However they are worded, all statements below give machine-learned estimates of the named method's results, not calculations or measurements. Some random noise has been added.

ML-predicted r²SCAN+rVV10 predicts the work of separation (relaxed, with the impurity staying on whichever surface gives the lower energy) for the Cu(111)/bixbyite-type Y2O3(110) interface with B at 0.36 monolayer coverage (remark: this method failed a lab check: a work of adhesion's change between two substrates) to be 2.2 J/m².
For As on Ce's site next to Cr on Ce's site in ceria (CeO2) (Fm-3m), the binding energy (energy cost of separating the pair) for neutral defects at the ML-predicted HSE06 level of theory is about 1.1 eV.
Note on the Au(001)/anti-CdI2-type Nb2C(01-12) boundary decorated with 3.5e14 atoms/cm² of B (remark: not checked against measurements): interfacial work of separation (both surfaces relaxed, impurity retained by the one that binds it more strongly) with ML-predicted r²SCAN is 2.9 J/m².
The best-site segregation energy that ML-predicted r²SCAN assigns to a single Sc interstitial at the boundary between Si(001) and a film of Mg (remark: an idealized interface) is -1.56 eV.
With exchange and correlation described by ML-predicted HSE06, the E_bind (neutral pair from neutral constituents, positive = bound) for nickel incorporated on the silicon sublattice next to interstitial cobalt in zinc-blende SiGe (modeled as an ordered alloy) is about 1.9 eV.
